Estimated by a model fitted to DFT

Within estimated HSE, the arsenic–chlorine complex (As_Ga–Cl_i) in gallium arsenide (GaAs) (remark: shallow levels aren't counted) is found to have a (1-/0) thermodynamic transition level above the valence band edge of 0.94 eV.
Within ML-HSE, the silver–chlorine complex (Ag_Si–Cl_i) in silicon (Si) (remark: shallow levels aren't counted) is found to have a (0/1+) thermodynamic transition level above the valence band edge of 0.38 eV.